Estimates, from a fitted model

Recall: the ML-estimated c-axis length of CoGa5Ho (P4/mmm) is 4.870 Å.

Recall: the ML-estimated c-axis length of Dy6FeSi2 (P-62m) is 5.30 Å.

Recall: the ML-estimated c-axis length of Rb0.8K0.2MgTe2 (I-4m2) is 13.37 Å.